Neural-network predictions for materials that may not exist:

With ML-r2SCAN+rVV10 with HSE06 band edges, we obtain for the triclinic In4Sn3O12(01-1)/hexagonal Li3As(10-11) heterojunction a valence-band offset (In4Sn3O12 minus Li3As) of -2.95 eV.
With ML-r2SCAN+rVV10 with HSE06 band edges, we obtain for the triclinic CaGe2O5(010)/tetragonal AgLaOS(001) heterojunction a valence-band offset (CaGe2O5 minus AgLaOS) of -3.41 eV.
Calculations on I4/mmm Bi2O2Se(112) on Amm2 BaTiO3(010) with ML-r2SCAN+rVV10 with HSE06 band edges yield a valence-band offset (Bi2O2Se minus BaTiO3) of 1.72 eV.
With ML-r2SCAN+rVV10 with HSE06 band edges, we obtain for Fd-3m C(100) on I41/amd TiO2(101) a valence-band offset (C minus TiO2) of 2.27 eV.
Calculations on the tetragonal KAlF4(001)/monoclinic Nb2O5(111) heterojunction with ML-r2SCAN+rVV10 with HSE06 band edges yield a valence-band offset (KAlF4 minus Nb2O5) of -0.49 eV.
With ML-r2SCAN+rVV10 with HSE06 band edges, we obtain for the rhombohedral KDyS2(10-14)/rhombohedral RbTmS2(10-14) heterojunction (remark: 4f levels left out) a valence-band offset (KDyS2 minus RbTmS2) of -0.07 eV.
Calculations on the cubic NaBr(100)/tetragonal PrOBr(001) heterojunction with ML-r2SCAN+rVV10 with HSE06 band edges (remark: 4f levels left out) yield a valence-band offset (NaBr minus PrOBr) of 0.60 eV.
Calculations on the rhombohedral NdAlO3(11-20)/cubic Ge(100) heterojunction with ML-r2SCAN+rVV10 with HSE06 band edges (remark: 4f levels left out) yield a valence-band offset (NdAlO3 minus Ge) of -4.17 eV.
With ML-r2SCAN+rVV10 with HSE06 band edges, we obtain for the tetragonal SnO2(100)/cubic ZnGa2O4(111) heterojunction a valence-band offset (SnO2 minus ZnGa2O4) of -1.92 eV.
Calculations on C2/c Y2SiO5(10-1) on Aem2 Bi2TeO5(100) with ML-r2SCAN+rVV10 with HSE06 band edges yield a valence-band offset (Y2SiO5 minus Bi2TeO5) of -1.07 eV.
With ML-r2SCAN+rVV10 with HSE06 band edges, we obtain for the cubic PbSe(100)/tetragonal HgI2(001) heterojunction a valence-band offset (PbSe minus HgI2) of 1.77 eV.
With ML-r2SCAN+rVV10 with HSE06 band edges, we obtain for Fm-3m Mg2Si(111) on F-43m BeS(110) a valence-band offset (Mg2Si minus BeS) of 3.05 eV.